Within ML-r2SCAN+rVV10, Cd6Te5Se (space group P3m1) is found to have a shear modulus μ of 13.2 GPa.